Rough figures, taken from calculations and perturbed at random

We ran approximate HSE06 on carbon replacing oxygen paired with fluorine replacing oxygen in c-indium sesquioxide (remark: the host may rearrange around C_O–F_O(+5); C_O–F_O(+5) may not be converged) and found that its transition level (+5/+3) above E_v is 1.16 eV. We ran approximate HSE06 on a vacancy of Hf next to interstitial H in HfZrO4 (Pc) (an ordered alloy) (remark: the host may rearrange around v_Hf–H_i(+1); the host may rearrange around v_Hf–H_i(0)) and found that its donor level (+1/0) above E_v is 1 eV. When tin replacing hafnium paired with an interstitial nitrogen atom in monoclinic hafnium dioxide (P2_1/c) is calculated with approximate HSE06, the donor level (+1/0) above E_v is 3.1 eV. We ran approximate HSE06 on sulfur replacing nitrogen paired with interstitial nitrogen in wurtzite aluminium nitride (P6_3mc) and found that its donor level (+1/0) above E_v is 1.62 eV. We ran approximate HSE06 on lanthanum replacing hafnium paired with a silicon-on-hafnium antisite in HfSiO4 (hafnium orthosilicate) (I4_1/amd) (remark: the host may rearrange around La_Hf–Si_Hf(+1)) and found that its donor level (+1/0) above E_v is 1.17 eV. We ran approximate HSE06 on carbon replacing oxygen paired with calcium replacing aluminum in sapphire (aluminium oxide) (remark: C_O–Ca_Al(-3) has rearranged away from the named sites) and found that its triple acceptor level (-2/-3) above E_v is 5.13 eV. We ran approximate HSE06 on bismuth on a lattice site paired with phosphorus on a lattice site in diamond cubic elemental silicon and found that its donor level (+1/0) above E_v is 1.02 eV. When beryllium replacing gallium paired with phosphorus replacing nitrogen in alpha-gallium(III) nitride is calculated with approximate HSE06 (remark: Be_Ga–P_N(+5) can rearrange into a lower defect; Be_Ga–P_N(+5) has rearranged away from the named sites; Be_Ga–P_N(+5) may not be converged; Be_Ga–P_N can rearrange into a lower defect), the transition level (+5/+1) above E_v is 0.27 eV. When carbon replacing oxygen paired with an oxygen vacancy in baddeleyite (zirconium oxide) is calculated with approximate HSE06 (remark: C_O–v_O(+6) may not be converged), the transition level (+6/0) above E_v is 2.54 eV. We ran approximate HSE06 on Ge on Y's site next to interstitial H in cubic Y2O3 (Ia-3) (remark: some electrons of Ge_Y–H_i(-4) may be the host's own) and found that its transition level (-2/-4) above E_v is 5.27 eV. When tin replacing gallium paired with tellurium replacing arsenic in ZB gallium(III) arsenide is calculated with approximate HSE06, the transition level (+2/0) above E_v is 1.36 eV. We ran approximate HSE06 on tin replacing zinc paired with tin replacing zinc in zincite (zinc(II) oxide) (remark: at or just beyond a band edge in HSE06) and found that its transition level (+2/0) above E_v is 2.85 eV. We ran approximate HSE06 on In vacancy in zinc-blende InP (F-43m) (remark: v_In(0) can rearrange into a lower defect; the host may rearrange around v_In(0); v_In can rearrange into a lower defect) and found that its acceptor level (0/-1) above E_v is 0.46 eV. When a lanthanum vacancy paired with an interstitial hydrogen atom in hexagonal lanthanum(III) oxide (P-3m1) is calculated with approximate HSE06, the transition level (-2/-4) above E_v is 4.12 eV. We ran approximate HSE06 on niobium replacing tin paired with a tin vacancy in rutile stannic oxide (remark: Nb_Sn–v_Sn can rearrange into a lower defect) and found that its triple acceptor level (-2/-3) above E_v is 2.67 eV. When magnesium replacing gallium paired with sulfur replacing oxygen in monoclinic gallia is calculated with approximate HSE06, the transition level (+1/-1) above E_v is 2.18 eV. When Al on Zn's site next to Cl on Te's site in ZnTe (F-43m) is calculated with approximate HSE06 (remark: the host may rearrange around Al_Zn–Cl_Te(0); Al_Zn–Cl_Te(-2) can rearrange into a lower defect; the host may rearrange around Al_Zn–Cl_Te(-2); Al_Zn–Cl_Te can rearrange into a lower defect), the transition level (0/-2) above E_v is 2.31 eV. We ran approximate HSE06 on Mg on Si's site next to Ti on Si's site in β-Si3N4 (P63/m) (remark: some electrons of Mg_Si–Ti_Si(-3) may be the host's own) and found that its triple acceptor level (-2/-3) above E_v is 5.23 eV. We ran approximate HSE06 on Mo vacancy in 2H-MoS2 (P63/mmc) and found that its double acceptor level (-1/-2) above E_v is 1.1 eV. We ran approximate HSE06 on magnesium replacing boron paired with magnesium replacing boron in h-boron nitride (remark: Mg_B–Mg_B(+2) can rearrange into a lower defect; the host may rearrange around Mg_B–Mg_B(+2); the host may rearrange around Mg_B–Mg_B(+1); Mg_B–Mg_B can rearrange into a lower defect) and found that its double donor level (+2/+1) above E_v is 0.16 eV. We ran approximate HSE06 on an oxygen vacancy in α-beryllia and found that its transition level (0/-2) above E_v is 8.6 eV. We ran approximate HSE06 on nitrogen replacing selenium paired with rhenium replacing tungsten in 2H-tungsten(IV) selenide (remark: at or just beyond a band edge in HSE06) and found that its donor level (+1/0) above E_v is -0.24 eV.